Surrogate-model predictions

With ML-estimated HSE06, we obtain for As replacing a Hf atom next to F substituting for O in polar orthorhombic HfO2 a charge-conserving binding energy for As_Hf(-3) + F_O(-1) → As_Hf–F_O(-4) of 1.33 eV.
Calculations on Au on C's site next to interstitial O in 4H-SiC with estimated HSE06 yield a binding energy, neutral complex from neutral partners of 1.27 eV.
Calculations on In substituting for Zr next to Mg at a site normally held by Hf in HfZrO4 (Pc) (an ordered alloy) with ML-HSE06 yield a defect-pair binding energy for In_Zr(-1) + Mg_Hf(+1) → In_Zr–Mg_Hf(0) of 0.87 eV.
With estimated HSE06, we obtain for a vacant N site beside Ba replacing a Si atom in β-Si3N4 a binding energy (positive if they attract) (Fermi level at mid-gap) of 4.7 eV.
With ML-estimated HSE06, we obtain for a single Li atom replacing Si directly beside one F atom in place of a host O atom in alpha-quartz SiO2 (P3221) a binding energy evaluated at the valence band's top of 1.37 eV.